Please note that all values here are machine-learned estimates of the indicated method's results, not actual calculations or measurements. Some random noise has been added.

Q: What is the estimated HSE06 pair binding strength (energy by which the neutral pair lies below its separate neutral constituents) for Hf on the Ge sublattice in the first coordination shell of an interstitial Ta atom in SiGe (F-43m)? A: 1.4 eV.
With estimated r2SCAN, the segregation energy (energy change on moving the dopant from inside the semiconductor to its most stable interface site) for an extra Fe atom between lattice sites where Re meets Si(001) (remark: an idealized interface) is about -2.6 eV.
Using estimated HSE06, we find that the pair binding energy for Ba occupying one Si site directly beside a substitutional Ag atom in silicon (remark: all defects neutral) is 1.5 eV.
Entry for the interface between Al(111) and rutile-type SnO2(110) containing 12.8 N atoms per square nanometre (remark: not checked against measurements): estimated r2SCAN relaxed work of separation = about 2.5 J/m².
In this work, the binding energy (cost of moving the two defects far apart, all species neutral) for Ge (Fd-3m) with a single Te atom replacing Ge sitting right next to an interstitial Ti atom at the estimated HSE06 level is 0.9 eV.
For W(110)/niobium monoxide-type NbO(110) with a sheet density of 3.0e14 Cl atoms per cm² between film and substrate (remark: not checked against measurements), we find the estimated r2SCAN relaxed interfacial work of separation to be about 1.4 J/m2.
Q: What is the estimated r2SCAN relaxed work of separation (impurity left on the energetically preferred surface) for an interface holding 8.1 Si atoms per square nanometre between Zr(0001) and Sc2O3(110) (bixbyite structure) (remark: not checked against measurements)? A: 1.4 J/m2.
For reference, the estimated r2SCAN relaxed separation work for the Ga(010)-on-WSi-ended W5Si3-type W5Si3(110) interface carrying a sheet density of 9.0e14 B atoms per cm² (remark: not checked against measurements) is 1.5 J/m².
In this work, the segregation energy for substitutional N at the junction of Pd and Si(001) (remark: an idealized interface) at the estimated r2SCAN level is -2.4 eV.
